Estimates for ideal, clean interfaces

{"formula": "R-3m PtCoO2(01-12) on Im-3m Fe(110)", "xc": "ML-r2SCAN+rVV10", "ideal work of separation [J/m²]": 3.49}
{"formula": "orthorhombic LaGaO₃(001)/tetragonal CuGaSe₂(110)", "xc": "ML-r2SCAN+rVV10", "ideal work of separation [J/m²]": 1.26}
{"formula": "rhombohedral PtCoO₂(112̄0)/hexagonal YB₂(112̄0)", "xc": "ML-r2SCAN+rVV10", "ideal work of separation [J/m²]": 2.98}
{"formula": "Zr(0001) on scheelite-structured CaWO₄(112)", "xc": "ML-r2SCAN+rVV10", "remark": "this method failed a lab check: a work of adhesion's change between two substrates", "ideal work of separation [J/m²]": 2.06}
{"formula": "trigonal TiTe₂(0001)/tetragonal TiGa₃(101)", "xc": "ML-r2SCAN+rVV10", "ideal work of separation [J/m²]": 0.91}
{"formula": "rhombohedral NaRhO₂(101̄4)/cubic NaI(110)", "xc": "ML-r2SCAN+rVV10", "ideal work of separation [J/m²]": 0.61}
{"formula": "hexagonal ZrB₂(101̄1)/hexagonal Er(101̄0)", "xc": "ML-r2SCAN+rVV10", "ideal work of separation [J/m²]": 3.13}
{"formula": "cubic TaIr₃(100)/monoclinic NbAs₂(101̄)", "xc": "ML-r2SCAN+rVV10", "ideal work of separation [J/m²]": 3.22}
{"formula": "orthorhombic PtGe(001)/tetragonal ZnSiAs₂(100)", "xc": "ML-r2SCAN+rVV10", "remark": "this method failed a lab check: work of separation", "ideal work of separation [J/m²]": 1.5}
{"formula": "cubic ThGe(100)/rhombohedral Ti₈C₅(0001)", "xc": "ML-r2SCAN+rVV10", "ideal work of separation [J/m²]": 3.04}
{"formula": "cubic SrHg(110)/tetragonal TiH₂(112)", "xc": "ML-r2SCAN+rVV10", "ideal work of separation [J/m²]": 1.42}
{"formula": "P4/mmm Sr2Nb5O9(001) on Fd-3m ScNi2(100)", "xc": "ML-r2SCAN+rVV10", "ideal work of separation [J/m²]": 2.71}